A fitted model's guesses for known or invented materials

Ho₂Ni₂In (space group Cmmm) by ML-r2SCAN+rVV10 => shear modulus of elasticity 41.8 GPa
SrNdGaGeO₆ (space group P1̄) by ML-r2SCAN+rVV10 => shear modulus of elasticity 98 GPa